Neural-network predictions for known or invented materials (not first-principles results):

When B52H48 glass (1.435 g/cc) is calculated with ML-r2SCAN+rVV10 (remark: a learned potential made the glass), the Young's modulus is 65 GPa.

We ran ML-HSE06 hybrid DFT on amorphous Al39Ti33Si28 oxide (remark: a learned potential made the glass) and found that its predicted bandgap with tail states is 4.36 eV.

When the Cu_W + W_Cu antisite pair in WCuO4 in P2/c (charge: 0) is calculated with ML-r2SCAN meta-GGA, the antisite pair formation energy (nearby sites) is 3.32 eV.

We ran ML-r2SCAN+rVV10 with HSE06 band edges on Ir on Se's site in AgInP2Se6 in P-31c (in the growth that favours it most) (remark: further charges may be stable) and found that its formation energy ΔEf with the Fermi level at the center of the bandgap is 2.81 eV.

We ran ML-HSE06 on a learned potential's paths on S migration by the vacancy mechanism in Sr3SnSeS3 in R3m (charge: -2, path: the easiest) and found that its E_mig is 1.47 eV.

We ran ML-RPBE on the Pd3Ca2Mg (01-12) surface in R-3m and found that its CO adsorption energy (RPBE) is -1.11 eV.

When Au(111)/ML WSe2 is calculated with ML-r2SCAN+rVV10 with HSE06 band edges (remark: this method failed a lab check), the electron barrier height is 0.93 eV.

When the Ni_Ru + Ru_Ni antisite pair in Ru2NiCa3S9 in P6_3/mmc (charge: 0) is calculated with ML-r2SCAN+U, the antisite pair formation energy (nearby sites) is 0.73 eV.

We ran ML-r2SCAN+rVV10 with HSE06 band edges on monolayer PtS2 on VN(100) (remark: this method failed a lab check) and found that its electron barrier height is 0.65 eV.

We ran ML-r2SCAN meta-GGA on (Sr,P)Ox-inserted amorphous SiO2/HfO2 (inserted cations: 75% Sr, 25% P) (remark: a learned potential made the glass; this method failed a lab check; the HfO2 is largely crystalline) and found that its Vth shift is -0.944 V.

We ran ML-r2SCAN meta-GGA on V3Sb deposited on BeTe(001) and found that its interfacial energy γ is 1.25 J m⁻².

When the (11-20) surface of NaSmO2 in R-3m (from the bulk band edges) is calculated with ML-HSE06 hybrid DFT (remark: 4f levels left out), the ionisation energy is 5.27 eV.

When Ta5Si3 on ZnO(000-1) is calculated with ML-r2SCAN with HSE06 band edges (remark: this method failed a lab check), the electron barrier height is 0.02 eV.

We ran ML-r2SCAN meta-GGA on SiV6O12 in R-3 and found that its bulk modulus is 235 GPa.

We ran ML-r2SCAN meta-GGA on TiLi2K2S4 in P4_2/mcm and found that its conduction-band effective mass is 2.17 m₀.

We ran ML-r2SCAN meta-GGA on the Ti(Be) alloy at 800 K and found that its ΔG_seg at grain boundaries is -0.38 eV.

When a CoAl(110) coating on SrMoO4(001) is calculated with ML-r2SCAN+rVV10 (remark: this method failed a lab check), the ideal work of separation is 0.82 J m⁻².

When the Ga2NiLa8 (001) surface in C2/m is calculated with ML-r2SCAN meta-GGA, the work function Φ is 2.73 eV.

When P vacancy in AsP7O20 in P21/c is calculated with ML-r2SCAN with HSE06 band edges (remark: further charges may be stable), the trap level Et − Ev (+/0) is 1.61 eV.

When Yb2CoGa4Sb2 in I4/mmm is calculated with ML-r2SCAN meta-GGA, the ρ(300 K) is 36.6 micro-ohm cm.

We ran ML-r2SCAN, with HSE06's ε∞ on Ba2Dy4MgPdO10 in Pmmn and found that its static k value is 20.7.

When TaS2/ML MoTe2 is calculated with ML-r2SCAN+rVV10, the ideal work of separation (unrelaxed) is 0.36 J m⁻².

When the Al_Ga + Ga_Al antisite pair in Fe3Ga2AlO9 in R32 (charge: 0) is calculated with ML-r2SCAN meta-GGA, the antisite pair formation energy (nearby sites) is -0.09 eV.

We ran ML-r2SCAN meta-GGA on TiBeSi3O9 in P-6c2 and found that its static k value is 7.6.